# A fitted model's guesses for materials that may not exist

ML-r2SCAN+rVV10 gives In₂Rb₂Te₃ (C2/m, no. 12) a hole effective mass m_h* of 0.69 m_e.

ML-r2SCAN gives Mg₂Bi₃Sb₃O₁₄ (P1, no. 1) an estimated band gap of 3.13 eV.

ML-HSE06 with spin–orbit coupling predicts that In0.125Al0.875N/InN on ZnO(0001) (remark: this method failed a lab check) has a CBO (InN relative to In₀.₁₂₅Al₀.₈₇₅N) of -1.58 eV.

ML-r2SCAN+D3 predicts that non-crystalline Ga₁₆Si₁₄Se₇₀ (remark: a learned potential made the glass) has an estimated band gap (tail states excluded) of 1.69 eV.

ML-r2SCAN with hybrid band edges gives amorphous Nb0.6Ge0.4O2.3 on GaN (remark: a learned potential made the glass; this method failed a lab check) a CBO (Nb₀.₆Ge₀.₄O₂.₃ relative to GaN) of 1.10 eV.

ML-r2SCAN+rVV10 predicts that MoCrSe₂S₂ (Pmc2₁, no. 26) has an estimated band gap of 0.38 eV.

ML-r2SCAN+rVV10 gives SrSn₂Br₆ (Immm, no. 71) a ΔE_f of -1.31 eV per atom.

ML-r2SCAN predicts that Ca₃Na₂B₂S₃O₁₆ (P1̄, no. 2) has an average electron effective mass of 0.59 m_e.

ML-r2SCAN+rVV10 on a learned potential's paths gives vacancy-mediated Se self-diffusion in Zn₆Se₇ (C2/c, no. 15) (ion charge: 3, path: the easiest) a migration energy ΔE_m of 1.34 eV.

ML-r2SCAN predicts that Ga₃YCuO₇ (Cmm2, no. 35) has an incompressibility of 136 GPa.

an ML model of the study of a defect (r2SCAN, against HSE06's band edges) gives the O self-interstitial in PbMg₂O₄ (Fd3̄m, no. 227) (remark: further charges may be stable) a defect formation energy (DFE) with E_F at the center of the band gap, under defect-favoring growth conditions of 2.72 eV.

ML-r2SCAN+rVV10 with HSE06 band edges predicts that AgMg(110) on AlF3(01−12) (rhombohedral trifluoride structure) has an E_c − E_F at the interface of 2.01 eV.